# Predictions of a model fitted to DFT for known or invented materials

According to ML-r2SCAN+rVV10, Fd-3m LaMg2(111) on I4/mmm Rb2HgO2(110), fit 3 (remark: this method failed a lab check) has a work of separation of 2.20 J/m². According to ML-r2SCAN meta-GGA, amorphous Fe74B18Ni8 (remark: a learned potential made the glass) has a formation energy of 0.04 eV/atom. According to ML-r2SCAN+rVV10, P3121 GeO2(10-10) on Fd-3m Bi2Ru2O7(111) (remark: this method failed a lab check) has a work of separation of 2.09 J/m². At the ML-r2SCAN meta-GGA level, RbLiNpPaS$_{5}$ (P2$_{1}$) shows a predicted band gap of 0.67 eV. At the ML-r2SCAN meta-GGA level, YPd$_{6}$Ni (P4/mmm) shows a plasma frequency of 3.63 eV. At the ML-r2SCAN+U level, Li3TaTe4 (I-42m) shows a shear modulus of 5.3 GPa. According to ML-r2SCAN meta-GGA, Zn$_{3}$N$_{2}$ (Imma) has a static dielectric constant of 26.6. According to ML-r2SCAN meta-GGA, the (111) surface of In7NiAg28Sb7As4 (F-43m) has a surface energy of 0.57 J/m². At the ML-r2SCAN meta-GGA level, BaGe6 on ZnSe(001) shows an interface energy of -0.87 J/m². According to ML-r2SCAN+rVV10 with HSE06 band edges, tetragonal OsAl$_{2}$(110)/orthorhombic PtGeSe(010) has a valence offset (film less substrate) of 0.34 eV. According to ML-r2SCAN meta-GGA, V$_{5}$Mo$_{4}$Mn (P4/mmm) has a plasma frequency of 5.49 eV. At the ML-r2SCAN+rVV10 with HSE06 band edges level, cubic LaCd(100) on top of rhombohedral Bi$_{2}$Te$_{3}$(0001) (remark: this method failed a lab check) shows an electron barrier of -0.57 eV. According to ML-r2SCAN meta-GGA, Sr$_{2}$Pt$_{3}$Th (R3m) has a bulk modulus of 73 GPa. At the ML-r2SCAN meta-GGA level, the Al–Ga antisite pair in Ga$_{2}$AlN$_{3}$ (Cmc2$_{1}$) (charge: 0) shows an energy to exchange two nearby atoms of 0.04 eV. At the ML-r2SCAN with HSE06 band edges level, a Ca-on-Ti antisite defect in Ca$_{3}$ZnZr$_{2}$Ti$_{2}$O$_{12}$ (P4$_{2}$) (in the growth that favours it most) (remark: further charges may be stable) shows a formation energy with Fermi level in mid gap of 1.92 eV. According to ML-RPBE, the (103) surface of HoMn2Ge2 (I4/mmm) has an adsorption energy of CO by RPBE of -0.93 eV.